Rough figures, taken from calculations and perturbed at random.

If you need the migration barrier along [0 0 1] for migration of the Cl interstitial in zircon-type HfSiO4 (+1 charge state) (remark: The lowest form's or the saddle's largest moves, in the smaller cell and then in HSE06, add up to over 0.8 Å, so HSE06's value is less sure), approximate HSE06 gives 0.12 eV.
According to approximate HSE06, the energy barrier for three-dimensional migration for Ar migration by the interstitial mechanism in AlAs (F-43m, zinc-blende, charge 0) equals about 0.97 eV.
For reference, the approximate r2SCAN energy barrier for three-dimensional migration for V_{S}-mediated O_{S} diffusion in zinc blende ZnS (+2 charge state) is about 2.17 eV.
Here the migration barrier within the (0 0 1) plane for Si migration by the vacancy mechanism in YOF (R-3m, rhombohedral, on Y's site, paired with a vacancy of Y, charge -2) is given by approximate r2SCAN as about 3.16 eV.
For migration of the Ar interstitial in rhombohedral TaLiO3 (neutral), the energy barrier for three-dimensional migration at the approximate HSE06 level of theory is 2.51 eV.
Question: For V_{C}-mediated B_{C} diffusion in 3C-SiC (+1 charge state), what is the energy barrier for three-dimensional migration in approximate r2SCAN? Answer: about 5.81 eV.
Our approximate HSE06 estimate of the energy barrier for three-dimensional migration for Al migration by the vacancy mechanism in Sc2O3 (Ia-3, bixbyite, on Sc's site, paired with a vacancy of Sc, charge -3) is 2.12 eV.
